Estimates, from a fitted model

Columns: ML-estimated enthalpy of formation [eV/at.]; ML-estimated volume per atom [Å³]
Na2SnAs2Se6 | -0.54, 27
Nd2Se2S | -2.28, 26
Cs4CdBr6 | -1.86, 40
Zr8As7 (C2/m) | -1.26, 19.6
IS | 0.05, 35
BaPdF4 | -2.86, 17.6
Rb4Si23 | -0.08, 21
Cu2Re3Te6 | -0.13, 24
P2S | -0.21, 24
Hf0.97Ta0.03C0.97 | -1.09, 12.8
Cu3SbTe4 | -0.12, 27
B4CaO7 | -2.93, 8.2
Sr3Yb2Cu3S7O20 | -2.04, 14.0
MgBi | -0.27, 29
Na2CaGaF7 | -3.36, 13.1
Y2Se4O11 | -1.88, 15.1